Estimates for ideal, clean interfaces

Crystal & Functional & Remark & Work of separation W$_{sep}$ [J/m2] \\
\hline
P42/mnm GeO2(110) on P21/c SrBiO3(10-1) & ML-predicted r2SCAN+rVV10 & - & 2 \\
R-3 Pd20Te7(01-12) on R-3m Ba3As2O8(01-12) & ML-predicted r2SCAN+rVV10 & this method failed a lab check: work of separation & 0.8 \\